Estimates from a network trained on simulations for real and hypothetical materials (not simulated directly):

phosphorene monolayer/RuAl(110) / ML-r²SCAN+rVV10 / unrelaxed work of separation: 3.83 J/m²
monolayer GeSe on Mo(110) / ML-r²SCAN+rVV10 / unrelaxed work of separation: 4.15 J/m²
MoSe₂ monolayer/RhTe₂ / ML-r²SCAN+rVV10 / unrelaxed work of separation: 0.33 J/m²
monolayer HfS2 on Sn(100) / ML-r²SCAN+rVV10 / unrelaxed work of separation: 0.40 J/m²
WSSe monolayer (S side down)/Sb(0001) / ML-r²SCAN+rVV10 / unrelaxed work of separation: 0.25 J/m²
Sb₂Te₃ monolayer/As(0001) / ML-r²SCAN+rVV10 / unrelaxed work of separation: 0.29 J/m²
monolayer PbI2 on ZrSiTe / ML-r²SCAN+rVV10 / unrelaxed work of separation: 0.19 J/m²
antimonene monolayer/AuAl₂(111) / ML-r²SCAN+rVV10 / unrelaxed work of separation: 0.87 J/m²
GeS monolayer/graphite / ML-r²SCAN+rVV10 / unrelaxed work of separation: 0.33 J/m²
h-BN monolayer/VN(100) / ML-r²SCAN+rVV10 / unrelaxed work of separation: 0.41 J/m²
InSe monolayer/Re(0001) / ML-r²SCAN+rVV10 / unrelaxed work of separation: 2.33 J/m²
SnS₂ monolayer/Tl(0001) / ML-r²SCAN+rVV10 / unrelaxed work of separation: 0.61 J/m²
monolayer SnSe2 on TaN(110) / ML-r²SCAN+rVV10 / unrelaxed work of separation: 5.54 J/m²
monolayer arsenene on TaN(110) / ML-r²SCAN+rVV10 / unrelaxed work of separation: 3.05 J/m²
WSSe monolayer (S side down)/Os(10-10) / ML-r²SCAN+rVV10 / unrelaxed work of separation: 1.57 J/m²
ZrSe₂ monolayer/TiTe₂ / ML-r²SCAN+rVV10 / unrelaxed work of separation: 0.27 J/m²
phosphorene monolayer/In(101) / ML-r²SCAN+rVV10 / unrelaxed work of separation: 0.51 J/m²
GeS monolayer/In(101) / ML-r²SCAN+rVV10 / unrelaxed work of separation: 0.49 J/m²
GaSe monolayer/Ag(111) / ML-r²SCAN+rVV10 / unrelaxed work of separation: 0.50 J/m²
monolayer MoSSe (S side down) on Al(100) / ML-r²SCAN+rVV10 / unrelaxed work of separation: 0.49 J/m²
monolayer MoS2 on RhTe2 / ML-r²SCAN+rVV10 / unrelaxed work of separation: 0.31 J/m²
GeS monolayer/VTe₂ / ML-r²SCAN+rVV10 / unrelaxed work of separation: 0.32 J/m²
monolayer GeS on CuZn(110) / ML-r²SCAN+rVV10 / unrelaxed work of separation: 0.93 J/m²
PbI₂ monolayer/HfN(100) / ML-r²SCAN+rVV10 / unrelaxed work of separation: 1.74 J/m²
GaSe monolayer/NiSi₂(110) / ML-r²SCAN+rVV10 / unrelaxed work of separation: 0.33 J/m²
monolayer PdS2 on RhTe2 / ML-r²SCAN+rVV10 / unrelaxed work of separation: 0.32 J/m²
WSi₂N₄ monolayer/Td-WTe₂ / ML-r²SCAN+rVV10 / unrelaxed work of separation: 0.27 J/m²
monolayer MoSSe (Se side down) on Tl(10-10) / ML-r²SCAN+rVV10 / unrelaxed work of separation: 0.41 J/m²
WSi₂N₄ monolayer/TiTe₂ / ML-r²SCAN+rVV10 / unrelaxed work of separation: 0.28 J/m²
h-BN monolayer/PtTe₂ / ML-r²SCAN+rVV10 / unrelaxed work of separation: 0.25 J/m²
MoS₂ monolayer/HfSiS / ML-r²SCAN+rVV10 / unrelaxed work of separation: 0.30 J/m²
InSe monolayer/Cu(111) / ML-r²SCAN+rVV10 / unrelaxed work of separation: 0.76 J/m²